| compound | space group | method | elastic stiffness C12 [GPa] |
|---|---|---|---|
| Gd$_2$Fe$_2$Ga$_2$O$_9$ | P$\bar{1}$ | ML-r2SCAN+U | 122 |
| Sc$_3$ZnAl | Cmcm | ML-r2SCAN | 59 |